Estimates, from a fitted model

Columns: ML-estimated Debye temperature [K]; ML-estimated elastic modulus [GPa]; ML-estimated bulk modulus B [GPa]
P2_1 Li10C4N12O7 = 419 42 30.5
BaZn4Ge12 = 298 90 64
Co2Bi = 225 110 123
Ta2AlSi = 364 270 189
LaMnAl2 = 315 100 72
Cr3PtC2 = 496 290 251
Co2CuTe4 = 217 76 78
Pr(Sb3Rh)4 = 255 130 96
Li2Re2O7 = 371 120 83
Mn3Ge2Te6 = 156 36 28.3
SrGe0.1Si0.9 = 313 76 47.0
GeSb = 218 59 40.8
HfSe = 337 200 141
SrAu2.69Ge1.31 = 167 63 77
LaNiAs3 = 304 120 100
Y0.05Nb4.72Te4 = 257 110 82